Please note that all values here are machine-learned estimates of the indicated method's results, not actual calculations or measurements. Some random noise has been added.

The value we adopt for the ML-HSE06 hybrid DFT pairing energy for neutral defects (energy cost of separating the pair) of a defect pair of sodium at the silicon position and aluminum in an interstitial position in zincblende Si₀.₅Ge₀.₅ (an ordered alloy) is 4.8 eV.
Property: total neutral-cluster binding energy; system: a dopant-vacancy complex of composition Mg2B2V in Si; ML-HSE06 hybrid DFT value: 4.3 eV.
Entry for Au at an interstitial site added to the N3V complex in silicon (Si): ML-HSE06 hybrid DFT neutral-interstitial binding energy = 3.7 eV.
The ML-HSE06 hybrid DFT binding energy (positive if they attract) (between neutral defects) for the Sc-Ba pair (ScGe–BaGe) in zinc-blende Si0.5Ge0.5 (an ordered alloy) is 2.0 eV.
When an interstitial Co atom held at a single P4V defect in germanium is treated with ML-HSE06 hybrid DFT, the interstitial binding energy (relative to the existing neutral cluster and a distant neutral interstitial, positive if bound) is 3.83 eV.
The ML-HSE06 hybrid DFT sequential binding energy (energy with which the preformed neutral cluster holds one further neutral interstitial) for the defect in diamond-cubic Ge (Fd-3m) made by adding an interstitial Pd atom to a vacancy decorated with four Se on adjacent substitutional sites is 1.09 eV.
System: a monovacancy with three Be and one Ga substituted in its first shell in diamond cubic Si (remark: all defects neutral); functional: ML-HSE06 hybrid DFT; total binding energy: 5.5 eV.
Property: binding energy (positive means attraction) for neutral pair from neutral constituents; system: an interstitial S atom neighboring a substitutional vanadium atom in diamond-cubic Ge (Fd-3m); ML-HSE06 hybrid DFT value: 1.1 eV.
